LiTiPdGa (C2, monoclinic) by ML-r2SCAN shifted to the HSE06 gap → direct optical absorption onset E_onset at 1 μm⁻¹ 1.52 eV
Ag₂CdO(CO₃) (Pmma, orthorhombic) by ML-r2SCAN+rVV10 shifted to the HSE06 gap → direct optical absorption onset E_onset at 1 μm⁻¹ 2.98 eV
Sc₆Sb₄O₁₂Te₃ (Fd3̄m, cubic) by ML-r2SCAN shifted to the HSE06 gap → direct optical absorption onset E_onset at 1 μm⁻¹ 1.67 eV
Ba₄Li₆Y₂Cu₂O₁₅ (Fmmm, orthorhombic) by ML-r2SCAN shifted to the HSE06 gap → direct optical absorption onset E_onset at 1 μm⁻¹ 2.23 eV
C₂₆H₂₈Cl₂CuN₄S₄ (P1̄, triclinic) by ML-r2SCAN+rVV10 shifted to the HSE06 gap → direct optical absorption onset E_onset at 1 μm⁻¹ 3.28 eV
ZrVS₂Cl₂ (Pmm2, orthorhombic) by ML-r2SCAN+U+rVV10 shifted to the HSE06 gap → direct optical absorption onset E_onset at 1 μm⁻¹ 1.67 eV
KFe₃(LiVO₄)₂(VO₄)₂ (C2/c, monoclinic) by ML-r2SCAN+U shifted to the HSE06 gap → direct optical absorption onset E_onset at 1 μm⁻¹ 3.71 eV
K3HgGe2I9 (P-3m1) by ML-r2SCAN+rVV10 shifted to the HSE06 gap → direct optical absorption onset E_onset at 1 μm⁻¹ 1.40 eV